Crystal & Method & Remark & Result \\
\hline
amorphous Co73Fe17Zr10 & ML-DFT-r2SCAN & a learned potential made the glass & material density 8.4 g/cc \\
amorphous silica/InGaP$_{2}$ interface & ML-r2SCAN with hybrid band edges, after melting in r2SCAN & this method failed a lab check & conduction band offset (SiO$_{2}$ relative to InGaP$_{2}$) 3.9 eV \\
a-SiO$_{2}$/(Ta,Tm)O$_{x}$/a-HfO$_{2}$ (Ta:Tm = 50:50 in the interlayer) & ML-DFT-r2SCAN & a learned potential made the glass; this method failed a lab check; the HfO2 is largely crystalline & shift in threshold voltage -0.08 V \\
a-ZrO$_{2}$–Al$_{2}$O$_{3}$ (87.6 mol% ZrO$_{2}$, 12.4 mol% Al$_{2}$O$_{3}$) & ML-r2SCAN+rVV10 & a learned potential made the glass & Young's modulus of elasticity 143 GPa \\